These calculated values have been blurred a little, so none is exact

{"compound": "diamond cubic Si", "space_group": "Fd-3m", "system": "As on Si's site next to interstitial Si", "method": "approximate HSE06", "remark": "As_Si–Si_i(0) has rearranged away from the named sites", "binding energy (positive if they attract) (Fermi level at mid-gap) [eV]": 0.31}
{"compound": "cassiterite (SnO2)", "system": "complex of Sn-site Nb and O-site N", "method": "approximate HSE06", "remark": "N_O–Nb_Sn(+6) may not be converged; the host may rearrange around N_O–Nb_Sn(+6); N_O(+5) can rearrange into a lower defect; N_O(+5) may not be converged; the host may rearrange around N_O(+5)", "binding energy (positive if they attract) (Fermi level at the valence band's top) [eV]": -0.48}
{"compound": "ZnO", "system": "complex of a Zn monovacancy and Zn-site Li", "method": "approximate HSE06", "remark": "Li_Zn probably holds its hole too weakly here", "binding energy (positive if they attract) (Li_Zn(-1) + v_Zn(+1) → Li_Zn–v_Zn(0)) [eV]": 0.52}
{"compound": "α-Al2O3", "system": "complex of Al-site Si and Al-site Si", "method": "approximate HSE06", "binding energy (positive if they attract) (between neutral defects) [eV]": 2.18}
{"compound": "A-La2O3", "system": "complex of La-site Sr and O-site F", "method": "approximate HSE06", "remark": "the host may rearrange around Sr_La(+1)", "binding energy (positive if they attract) (Fermi level at the host's own trapped hole's level) [eV]": 0.16}
{"compound": "InGaZnO4", "space_group": "P2/m", "system": "Zn on Ga's site next to interstitial H, an ordered alloy", "method": "approximate HSE06", "binding energy (positive if they attract) (Zn_Ga(-1) + H_i(+1) → Zn_Ga–H_i(0)) [eV]": 0.75}
{"compound": "beta-Ga2O3", "space_group": "C2/m, #12", "system": "complex of Ga-site Li and Ga-site Li", "method": "approximate HSE06", "binding energy (positive if they attract) (Li_Ga(-2) + Li_Ga(-1) → Li_Ga–Li_Ga(-3)) [eV]": 0.08}
{"compound": "ordered Hf0.5Zr0.5O2", "space_group": "Pc, #7", "system": "complex of Hf-site Y and Hf-site Ga, alloy in an ordered configuration", "method": "approximate HSE06", "binding energy (positive if they attract) (Ga_Hf(-1) + Y_Hf(-1) → Ga_Hf–Y_Hf(-2)) [eV]": 0.01}
{"compound": "α-quartz SiO2", "space_group": "P3_221, #154", "system": "complex of a Si monovacancy and Si-site Hf", "method": "approximate HSE06", "remark": "Hf_Si–v_Si can rearrange into a lower defect", "binding energy (positive if they attract) (between neutral defects) [eV]": 2.63}
{"compound": "GaN", "system": "complex of interstitial N and Ga-site Sc", "method": "approximate HSE06", "binding energy (positive if they attract) (between neutral defects) [eV]": 0.69}
{"compound": "zinc-blende SiGe", "space_group": "F-43m", "system": "vacancy of Ge next to a vacancy of Si, an ordered alloy", "method": "approximate HSE06", "remark": "v_Ge–v_Si can rearrange into a lower defect; v_Ge(-2) can rearrange into a lower defect", "binding energy (positive if they attract) (v_Ge(-2) + v_Si(-1) → v_Ge–v_Si(-3)) [eV]": 1.62}
{"compound": "rhombohedral LaAlO3", "space_group": "R-3c", "system": "vacancy of La next to a vacancy of O", "method": "approximate HSE06", "binding energy (positive if they attract) (Fermi level at the valence band's top) [eV]": 0.04}
{"compound": "wurtzite AlN", "space_group": "P63mc", "system": "Hf on Al's site next to Li on Al's site", "method": "approximate HSE06", "binding energy (positive if they attract) (Hf_Al(+1) + Li_Al(-2) → Hf_Al–Li_Al(-1)) [eV]": 1.1}
{"compound": "cubic In2O3", "system": "complex of In-site Zn and O-site N", "method": "approximate HSE06", "binding energy (positive if they attract) (N_O(+4) + Zn_In(0) → N_O–Zn_In(+4)) [eV]": 2.95}
{"compound": "baddeleyite-type HfO2", "system": "complex of Hf-site Sr and Hf-site Mg", "method": "approximate HSE06", "remark": "the host may rearrange around Mg_Hf–Sr_Hf(+1); a lower state of Mg_Hf–Sr_Hf(+1) may be missing; the host may rearrange around Mg_Hf(+1); the host may rearrange around Sr_Hf(0)", "binding energy (positive if they attract) (Mg_Hf(+1) + Sr_Hf(0) → Mg_Hf–Sr_Hf(+1)) [eV]": 1.55}
{"compound": "GaAs", "system": "complex of the H interstitial and Ga-site Zn", "method": "approximate HSE06", "binding energy (positive if they attract) (Fermi level at the conduction band's bottom) [eV]": -0.14}
{"compound": "monoclinic ZrO2", "system": "complex of Zr-site Y and Zr-site Ge", "method": "approximate HSE06", "binding energy (positive if they attract) (Ge_Zr(0) + Y_Zr(-1) → Ge_Zr–Y_Zr(-1)) [eV]": 0.27}
{"compound": "4H-SiC", "space_group": "P6_3mc, #186", "system": "complex of C-site Cl and Si-site As", "method": "approximate HSE06", "binding energy (positive if they attract) (As_Si(+1) + Cl_C(+1) → As_Si–Cl_C(+2)) [eV]": 0.72}
{"compound": "zinc-blende CdTe", "space_group": "F-43m", "system": "I on Te's site next to a vacancy of Cd", "method": "approximate HSE06", "binding energy (positive if they attract) (Fermi level at the valence band's top) [eV]": 0.13}
{"compound": "CaF2", "space_group": "Fm-3m, #225", "system": "complex of F-site O and F-site O", "method": "approximate HSE06", "binding energy (positive if they attract) (O_F(0) + O_F(0) → O_F–O_F(0)) [eV]": 1.64}
{"compound": "GaP", "system": "complex of P-site S and P-site O", "method": "approximate HSE06", "remark": "the host may rearrange around O_P–S_P(0)", "binding energy (positive if they attract) (O_P(-1) + S_P(+1) → O_P–S_P(0)) [eV]": 0.56}
{"compound": "ZrSiO4", "space_group": "I4_1/amd, #141", "system": "complex of Zr-site Y and Si-site Al", "method": "approximate HSE06", "binding energy (positive if they attract) (Al_Si(0) + Y_Zr(-1) → Al_Si–Y_Zr(-1)) [eV]": -0.04}
{"compound": "HfSiO4", "space_group": "I41/amd", "system": "N on O's site next to N on O's site", "method": "approximate HSE06", "remark": "the host may rearrange around N_O–N_O(+3); N_O(+5) may not be converged; the host may rearrange around N_O(+5)", "binding energy (positive if they attract) (Fermi level at the valence band's top) [eV]": -3}
{"compound": "cubic BAs", "space_group": "F-43m", "system": "Si on B's site next to Si on B's site", "method": "approximate HSE06", "binding energy (positive if they attract) (Si_B(+1) + Si_B(+1) → Si_B–Si_B(+2)) [eV]": -0.48}